ZnPd12Hf3 [P4/mmm]
functional: ML-r²SCAN
ħω_p: 3.30 eV

I-42d SiO2(100) on P-4m2 InGaAs2(100) [zincblende (110)], fit 2
functional: ML-r2SCAN+rVV10 with HSE06 band edges
VBO (SiO2 relative to InGaAs2): -4.16 eV

HfAl3 on BP(110)
functional: ML-r²SCAN
γ_int: 1.67 J/m^2

Mg4SrZn3F16 [Cm], (11-4) facet
functional: ML-r²SCAN
surface energy per unit area: 0.63 J/m^2

film of Si3Ge(210) [diamond structure (310)] on TiN(100)
functional: ML-r2SCAN+rVV10
remark: this method failed a lab check
work of interfacial separation: 1.40 J/m^2

CrBa4P3Se3S [P-1]
functional: ML-r²SCAN
E_form: -1.61 eV/atom

amorphous Si0.65Ta0.35O1.89N0.19
functional: ML-r²SCAN
remark: a learned potential made the glass
formation energy: -2.71 eV/atom

NaTaO3/Sr0.5Pb0.5TiO3 heterojunction on Ba0.5Pb0.5SnO3(001)
functional: an ML model of a dielectric-dependent hybrid+SOC
remark: this method failed a lab check
VBO (NaTaO3 relative to Sr0.5Pb0.5TiO3): -0.78 eV

K0.5Ag0.5TaO3/Ba0.5Ca0.5TiO3 heterojunction on AgTaO3(001)
functional: an ML model of a dielectric-dependent hybrid+SOC
remark: this method failed a lab check
CBO (Ba0.5Ca0.5TiO3 relative to K0.5Ag0.5TaO3): -0.17 eV

Pu2CeK2S6 [C2/m]
functional: ML-r²SCAN
electrical resistivity at 300 K: 138 uOhm cm

Cd2BaO3 [Cmc2_1], (010) facet
functional: ML-r²SCAN
ionization potential (IP): 4.47 eV

MoNi2O5 [P-1]
functional: ML-r2SCAN+U, with HSE06's ε∞
low-frequency dielectric constant: 11.8

BeCu2SiTe2S2 [P1]
functional: ML-HSE06
predicted bandgap: 1.94 eV

amorphous Se77La23 oxide
functional: an ML model of a learned potential
mass density: 4.15 g/cm³

Te0.64B0.21S0.15 glass
functional: ML-r2SCAN with HSE06's shift
remark: a learned potential made the glass; this method failed a lab check
predicted Tauc-plot optical bandgap: 0.82 eV

monolayer α-In2Se3 (tetrahedral In down) on Ni(100)
functional: ML-r2SCAN+rVV10
rigid work of separation: 3.63 J/m^2

Li6NBr3 [Ibca], C_N
functional: ML-r2SCAN with HSE06 band edges
remark: further charges may be stable
(0/-) CTL above the VBM: 2.65 eV

TiSrSiO5 [C2/c]
functional: ML-HSE06
predicted bandgap: 4.49 eV

film of CaGe on ZnSe(110)
functional: ML-r²SCAN
γ_int: -1.39 J/m^2

AlAs(100)/NaMgAs(001)
functional: ML-r2SCAN+rVV10 with HSE06 band edges
VBO (AlAs relative to NaMgAs): 0.46 eV

BaTe3(100)/LaSF(001), fit 2
functional: ML-r2SCAN+rVV10 with HSE06 band edges
VBO (BaTe3 relative to LaSF): 1.34 eV

In(101) bonded to YAlO3(001)
functional: ML-r2SCAN+rVV10
remark: this method failed a lab check
work of separation (WoS): 0.73 J/m^2

Ir3Mo9V3Mn [R3m], (01-15) facet
functional: ML-RPBE
ΔE_OH* (RPBE): -1.31 eV

ZnBaB2O5 [P2_1/c]
functional: ML-HSE06
predicted bandgap: 5.80 eV

C2/m NbSb2(001) on Fm-3m SrS(100)
functional: ML-r2SCAN+rVV10 with HSE06 band edges
remark: this method failed a lab check
ΦBn: 0.73 eV

La0.45Ti0.35Hf0.2Ox glass
functional: ML-r2SCAN+rVV10
remark: a learned potential made the glass
formation energy: -3.66 eV/atom

C2/m CoGe(100) on Fm-3m Cs2TeCl6(110)
functional: ML-r2SCAN+rVV10 with HSE06 band edges
remark: this method failed a lab check
ΦBn: 0.84 eV

BeZn2O3 [P6_3mc], (10-10) facet
functional: ML-r²SCAN
ionization potential (IP): 6.01 eV

zirconium triselenide [P2_1/m], F_Se
functional: ML-HSE06
remark: further charges may be stable
(+/0) CTL above the VBM: 1.03 eV

Pd3O4 [C2/m], (001) facet
functional: ML-LDA
work function Φ: 6.24 eV

CuCrO4·H2O [C2/c]
functional: ML-r2SCAN+U and HSE06
optical dielectric constant: 3.65

Cu5ZnSn6O18 [P2/m]
functional: ML-HSE06
predicted bandgap: 2.92 eV